Predictions of a model fitted to DFT for known or invented materials (not simulated directly)

- monolayer MoTe2 on CoSi2(111): ML-r2SCAN+rVV10 with HSE06 band edges (remark: this method failed a lab check) electron barrier height 1.08 eV
- FrMnF3 in P2, (101) surface: ML-DFT-r2SCAN surface energy σ 0.39 J m-2